Surrogate-model predictions

ML-r²SCAN+rVV10 run on Fe₃Al₂Si₄(010) (Cmcm)/CdP₂(100) (Pna2₁) interface (remark: this method failed a lab check: work of separation) finished: work of interfacial separation = 1.3 J m⁻²
ML-r²SCAN+rVV10 run on W(100) (Im3̄m)/Ag₂ZnSiS₄(010) (Pc) interface (remark: this method failed a lab check: work of separation) finished: work of interfacial separation = 2.4 J m⁻²
ML-r²SCAN+rVV10 run on I4/mmm Pa(110) on P63/mmc V2AlC(10-10) finished: work of interfacial separation = 3.2 J m⁻²
ML-r²SCAN+rVV10 run on Pd₁₃Te₃(111) (Fd3̄m)/Sb₂Te₃(0001) (R3̄m) interface (remark: this method failed a lab check: work of separation) finished: work of interfacial separation = 1.6 J m⁻²
ML-r²SCAN+rVV10 run on Co(0001)/In₂O₃(0001) (corundum structure) (remark: this method failed a lab check: a work of adhesion's change between two substrates) finished: work of separation (WoS) = 1.3 J m⁻²
ML-r²SCAN+rVV10 run on Ca₄As₂O(001) (I4/mmm)/CdSe(110) (F4̄3m) interface finished: work of interfacial separation = 0.6 J m⁻²
ML-r²SCAN+rVV10 run on I4/mmm Hf3Te2(001) on I-42m Zr3GeO8(101) (remark: this method failed a lab check: work of separation) finished: work of interfacial separation = 0.4 J m⁻²
ML-r²SCAN+rVV10 run on P63/mmc Ru(0001) on F-43m ZnSe(110) (remark: this method failed a lab check: work of separation) finished: work of interfacial separation = 1.8 J m⁻²
ML-r²SCAN+rVV10 run on PtSi(011) (Pnma)/Nb(110) (Im3̄m) interface finished: work of interfacial separation = 3.7 J m⁻²
ML-r²SCAN+rVV10 run on FeAl₆(001) (Cmcm)/CuAlS₂(110) (I4̄2d) interface (remark: this method failed a lab check: work of separation) finished: work of interfacial separation = 0.9 J m⁻²
ML-r²SCAN+rVV10 run on Fe(111) (Im3̄m)/Al₄CO₄(110) (Cmc2₁) interface (remark: this method failed a lab check: work of separation) finished: work of interfacial separation = 1.3 J m⁻²
ML-r²SCAN+rVV10 run on W(110) (Im3̄m)/Sr₂Si(100) (Pnma) interface (remark: this method failed a lab check: work of separation) finished: work of interfacial separation = 1.2 J m⁻²
ML-r²SCAN+rVV10 run on Na(110) (Im3̄m)/Pb₂O₃(101̄) (P2₁/c) interface (remark: this method failed a lab check: work of separation) finished: work of interfacial separation = 2.1 J m⁻²
ML-r²SCAN+rVV10 run on PdP₂O₆(010) (Pmna)/NdSe₂(100) (P2₁/c) interface finished: work of interfacial separation = 0.7 J m⁻²
ML-r²SCAN+rVV10 run on Ni(111)/CeO₂(110) (fluorite type) (remark: this method failed a lab check: a work of adhesion's change between two substrates) finished: work of separation (WoS) = 1.6 J m⁻²
ML-r²SCAN+rVV10 run on CoSi₂(111) (Fm3̄m)/MnF₂(101) (P4₂/mnm) interface (remark: this method failed a lab check: work of separation) finished: work of interfacial separation = 0.9 J m⁻²